Predictions of a model fitted to DFT for real and hypothetical materials:

Q: What does ML-HSE give for Ca$_{2}$CsF$_{9}$ in P$\bar{1}$?
A: The predicted band gap is 3.48 eV.

Task: estimate the ML-HSE result for ULa$_{2}$Rb$_{3}$S$_{6}$ in C2/m.
Answer: predicted band gap 1.18 eV

Q: What does ML-HSE give for La3Y9In4Te6Se18 in I41/amd?
A: The predicted band gap is 1.54 eV.

Q: What does ML-HSE give for Sb$_{2}$AsSe in Cm?
A: The predicted band gap is 0.00 eV.

Task: estimate the ML-HSE result for K6SmN3O9 in Im-3m (remark: 4f levels left out).
Answer: predicted band gap 2.59 eV

Task: estimate the ML-HSE result for SnCu$_{4}$Te$_{4}$ in P6$_{3}$mc.
Answer: predicted band gap 0.00 eV

Q: What does ML-HSE give for MgGeAsO in P4/nmm?
A: The predicted band gap is 0.00 eV.

Task: estimate the ML-HSE result for Ca2BN2Cl in Pnma.
Answer: predicted band gap 4.38 eV